Values estimated by a neural network (not first-principles results).

* Na3Bi2PuS6 (C2/m): ML-DFT (r2SCAN) electronic permittivity by r2SCAN 6.3
* Y5Lu7B29Au7 (Pbcm): ML-DFT (r2SCAN) estimated band gap 0.0 eV
* 4H-SiC(0001) with a ScRe₂ overlayer: ML-DFT (r2SCAN) interface energy 0.8 J/m²
* monoclinic Ag₇Cu₃Ca₃F₁₉ (P2₁, #4): ML-DFT (r2SCAN) mean electron effective mass 12 electron masses
* orthorhombic RhSrSO₆ (Cmc2₁, #36), T = 300 K: ML-r²SCAN+U isotopically pure lattice thermal conductivity 3.1 W/(m K)
* hexagonal YAs (P6₃mc, #186), arsenic vacancy defect: ML-hybrid DFT (HSE06) (remark: further charges may be stable) transition level above valence band (+1/0) 0.8 eV
* HgCd3Te4 (P-43m), temperature: 300: ML-r²SCAN+rVV10 mean lattice thermal conductivity with one isotope of each element at 300 K by the Boltzmann equation in r2SCAN 1.3 W/(m K)
* monoclinic InZnF₅(110) slab (C2/c, #15), from the bulk band edges: ML-hybrid DFT (HSE06) ionization potential 10.5 eV
* interface of PbHfO₃ with Ba₀.₅Sr₀.₅ZrO₃, strained to LaYO₃ (001): an ML model of a dielectric-dependent hybrid + SOC (remark: this method failed a lab check) electron barrier from the first layer into the second 1.2 eV
* NaNbSe3 (P21/c), temperature: 300: ML-r²SCAN+rVV10 mean lattice thermal conductivity with one isotope of each element at 300 K by the Boltzmann equation in r2SCAN 0.8 W/(m K)
* (NH4)3NaLiFe7TiCl30 (P1): ML-hybrid DFT (HSE06) formation energy -1.0 eV per atom
* orthorhombic IrBeSbS₂ (Pca2₁, #29), T = 300 K: ML-r²SCAN+rVV10 isotopically pure lattice thermal conductivity 20 W/(m K)